SrAuZnSi2 (I-4m2) by ML-DFT-r2SCAN → free-carrier plasma frequency 4.92 eV
Sr$_{4}$Ag$_{3}$Au (Pmm2, No. 25) by ML-DFT-r2SCAN → free-carrier plasma frequency 4.10 eV
O$_{4}$Pd$_{15}$Sb (P4/mmm, No. 123) by ML-DFT-r2SCAN → free-carrier plasma frequency 2.56 eV
SrRhBi$_{11}$ (C2/m, No. 12) by ML-DFT-r2SCAN → free-carrier plasma frequency 3.30 eV
FeZn$_{4}$ (I4/m, No. 87) by ML-r2SCAN, from the Fermi surface → mean plasma energy ħω_p 4.38 eV
AgGa$_{6}$ (P4/mmm, No. 123) by ML-DFT-r2SCAN → free-carrier plasma frequency 8.84 eV
Ba$_{4}$AlSe$_{3}$ (I4/mmm, No. 139) by ML-r2SCAN, from the Fermi surface → mean plasma energy ħω_p 1.75 eV
Nd2Hf9Zr3Ti6Co6 (R-3m) by ML-r2SCAN, from the Fermi surface → mean plasma energy ħω_p 2.08 eV
Ba8Rh2N (C2/m) by ML-r2SCAN+rVV10 → free-carrier plasma frequency 1.57 eV
Ca$_{2}$Mg$_{4}$In$_{3}$Co$_{2}$Ru (Amm2, No. 38) by ML-DFT-r2SCAN → free-carrier plasma frequency 2.38 eV
W2O3I4 (P2/m) by ML-r2SCAN+U → free-carrier plasma frequency 2.63 eV
MgAg12Al3 (P4/mmm) by ML-DFT-r2SCAN → free-carrier plasma frequency 7.65 eV
Ni3Bi2S2 (C2/m) by ML-DFT-r2SCAN → free-carrier plasma frequency 3.53 eV
Ru2AuZn9 (P4/mmm) by ML-DFT-r2SCAN → free-carrier plasma frequency 4.40 eV
Sc$_{3}$Fe (Cmcm, No. 63) by ML-DFT-r2SCAN → free-carrier plasma frequency 1.78 eV
Ca$_{2}$Ni$_{4}$PtAs$_{3}$ (P$\bar{4}$m2, No. 115) by ML-DFT-r2SCAN → free-carrier plasma frequency 3.83 eV
Sc$_{3}$Mo$_{8}$N$_{16}$ (R$\bar{3}$m, No. 166) by ML-DFT-r2SCAN → Drude plasma frequency calculated with r2SCAN 1.99 eV
AgPdFe$_{4}$ (P2/m, No. 10) by ML-r2SCAN+rVV10 → free-carrier plasma frequency 5.95 eV
SrPt$_{2}$Zn (R$\bar{3}$m, No. 166) by ML-DFT-r2SCAN → free-carrier plasma frequency 4.36 eV
Rb3In8Te3Pd6Au (I4mm) by ML-r2SCAN+rVV10 → free-carrier plasma frequency 3.24 eV
Sc$_{6}$Ag$_{2}$Ga (Fmmm, No. 69) by ML-DFT-r2SCAN → free-carrier plasma frequency 2.50 eV
Mg$_{2}$Ni$_{2}$Ga (C2/c, No. 15) by ML-DFT-r2SCAN → free-carrier plasma frequency 3.86 eV
FeCoRh$_{4}$ (P4/mmm, No. 123) by ML-DFT-r2SCAN → free-carrier plasma frequency 5.55 eV
Sc$_{3}$In$_{2}$B$_{4}$ (P$\bar{3}$m1, No. 164) by ML-DFT-r2SCAN → free-carrier plasma frequency 3.96 eV